Surrogate-model predictions

TiN(001) bonded to rhombohedral perovskite-type LaAlO3(10−14) / surrogate r2SCAN+rVV10 (remark: this method failed a lab check: a work of adhesion's change between two substrates) / work of separation W_sep: 1.25 J m⁻²
film of CuAl2(101) (I4/mcm) on Pd20Te7(01-12) (R-3) / surrogate r2SCAN+rVV10 / work of separation W_sep: 2.9 J m⁻²
film of YSi(001) (Cmcm) on TiO2(101) (I41/amd) / surrogate r2SCAN+rVV10 (remark: this method failed a lab check: work of separation) / work of separation W_sep: 1.28 J m⁻²
Fm-3m TbAs(100) on I4/mcm V5Si3(100) / surrogate r2SCAN+rVV10 / work of separation W_sep: 2.62 J m⁻²
Pbcn W2C(111) on P-3m1 Hf2N2S(01-11) / surrogate r2SCAN+rVV10 (remark: this method failed a lab check: work of separation) / work of separation W_sep: 2.22 J m⁻²
Fd-3m LaRu2(110) on Cmcm Gd3NbO7(100) / surrogate r2SCAN+rVV10 (remark: this method failed a lab check: work of separation) / work of separation W_sep: 2.33 J m⁻²
film of YFeO3(110) (Pnma) on WS2(0001) (P63/mmc) / surrogate r2SCAN+rVV10 / work of separation W_sep: 0.36 J m⁻²
film of TiW(100) (Fd-3m) [bcc (100)] on RbAlF4(001) (P4/mbm) / surrogate r2SCAN+rVV10 (remark: this method failed a lab check: work of separation) / work of separation W_sep: 0.23 J m⁻²
film of CaTe(100) (Fm-3m) on GeO2(01-11) (P3121) / surrogate r2SCAN+rVV10 / work of separation W_sep: 1.37 J m⁻²
TiAl(101) bonded to TiO2-terminated cubic perovskite-type BaTiO3(001) / surrogate r2SCAN+rVV10 (remark: this method failed a lab check: a work of adhesion's change between two substrates) / work of separation W_sep: 2.32 J m⁻²
P63/mcm Zr5Ge3(10-10) on I41md NbP(001) / surrogate r2SCAN+rVV10 / work of separation W_sep: 4.23 J m⁻²
film of Nb4O5(100) (P42/nmc) on Nb3Se4(10-10) (P63/m) / surrogate r2SCAN+rVV10 / work of separation W_sep: 2.48 J m⁻²
film of Al(111) (Fm-3m) on Cr5B3(101) (I4/mcm) / surrogate r2SCAN+rVV10 / work of separation W_sep: 3.88 J m⁻²
film of ScPd3(110) (Pm-3m) on Pt5Se4(001) (P21/c) / surrogate r2SCAN+rVV10 / work of separation W_sep: 2.02 J m⁻²
film of Sr(0001) (P63/mmc) on ZnO(0001)A (P63mc) / surrogate r2SCAN+rVV10 (remark: this method failed a lab check: work of separation) / work of separation W_sep: 3.09 J m⁻²
film of ScB12(110) (Fm-3m) on Ta6S(001) (C2/c) / surrogate r2SCAN+rVV10 / work of separation W_sep: 5.03 J m⁻²